* monoclinic NaTa2Te4 (space group P2/m): ML-r²SCAN+rVV10 E_form -0.58 eV per atom
* orthorhombic SrSc2Te4 (space group Pnma), V(Sr) (q = 0), Sr-rich limit: ML-r²SCAN+rVV10 formation enthalpy 4.74 eV
* amorphous C-Zr-H (26 at.% Zr and 7 at.% H, balance C, 1.983 g/cm3): ML-r²SCAN+rVV10 (remark: a learned potential made the glass) per-atom formation energy -0.04 eV per atom
* monoclinic Zn2C (space group P21/c): ML-DFT-r2SCAN average linear thermal expansion coefficient at room temperature 14.9 ×10⁻⁶ K⁻¹
* largely disordered HfNi gate electrode on Al2O3: ML-DFT-r2SCAN (remark: a learned potential made the glass; this method failed a lab check) gate electrode EWF 3.65 eV
* Co2Ni5Pt (space group Pbam): ML-r²SCAN, quasi-harmonic to first order average linear CTE at room temperature (r2SCAN) 11.6 ×10⁻⁶ K⁻¹
* VTc(110) (Pm-3m) on Gd3GaO6(110) (Cmc21): ML-r²SCAN+rVV10 (remark: this method failed a lab check) separation work 1.75 J/m²
* cubic CaMnAgSnRh4 (space group Fm-3m), (311) surface: ML-DFT-PBEsol specific surface energy 1.60 J/m²
* triclinic Tl2Te3O7 (space group P-1): ML-DFT-HSE06 (remark: without LO-TO splitting) highest Γ-point phonon frequency 777 1/cm
* tetragonal CuGa3P2Se2 (space group P-4m2), (102) surface, from the bulk band edges: ML-DFT-HSE06 ionization potential 5.42 eV
* monoclinic Al3AgS5 (space group C2): ML-r²SCAN and r²SCAN+rVV10 clamped-ion dielectric permittivity ε(∞) 4.77
* tetragonal SrPd2Si2 (space group I4/mmm): ML-DFT-r2SCAN average linear thermal expansion coefficient at room temperature 14.0 ×10⁻⁶ K⁻¹